Estimates, from a fitted model

Columns: ML-estimated energy gap [eV]; ML-estimated volume per atom [Å³]; ML-estimated θ_D [kelvin]
Zn5Si3Sn2N10 | 2.90 11.5 574
La2Sn2S7 (lanthanum tin sulfide) | 1.52 23 287
YbEu2B5S11 | 2.15 19.1 295
Nd3W(BrO2)3 | 3.34 16.7 291
Ca0.3Sr0.7S (calcium strontium sulfide) | 4.23 26 346
Ag0.0733Cu1.1487Ga5.187Se7.591 (silver copper gallium selenide) | 1.78 23 257
Sn0.1Pb0.9Se0.9S0.1 | 0.16 28 174
Ni1.08Mn0.92P2S6 | 1.72 19.7 243